Surrogate-model predictions for known or invented materials (not first-principles results).

## Cd₀.₆₈₇₅Mg₀.₃₁₂₅Te/Hg₀.₃₇₅Cd₀.₆₂₅S₀.₃₁₂₅Te₀.₆₈₇₅ heterojunction on CdTe(001)
ML-HSE06 + spin-orbit coupling results
remark: this method failed a lab check
CBO (second layer − the first layer): -0.99 eV

## GaAs₀.₀₆₂₅Sb₀.₉₃₇₅/In₀.₅Ga₀.₅As₀.₄₃₇₅Sb₀.₅₆₂₅ heterojunction on GaSb(001)
ML-HSE06 + spin-orbit coupling results
remark: this method failed a lab check
CBO (second layer − the first layer): -0.38 eV